Machine-learning estimates, not calculations

With estimated HSE06, we obtain for P on O's site next to Zn on Ga's site in β-Ga2O3 a reaction energy gain for P_O(-1) + Zn_Ga(-1) → P_O–Zn_Ga(-2) of -0.45 eV. Calculations on a complex of a Sr_Si substitution and a Cr interstitial in beta-Si3N4 with ML-estimated HSE06 yield a binding energy (attraction positive) for Sr_Si(-1) + Cr_i(+1) → Sr_Si–Cr_i(0) of 2.86 eV. With ML-predicted HSE06, we obtain for P occupying one Si site directly beside the Cr interstitial in Si-I (remark: shallow levels aren't counted) a transition level above valence band (+2/+1) of 0.57 eV. With ML-HSE06, we obtain for a complex of a single Fe atom replacing Hf and As substituting for Hf at nearest-neighbour separation in monoclinic HfO2 [P21/c] (remark: shallow levels aren't counted) a thermodynamic -1/-3 level above the valence band of 3.7 eV.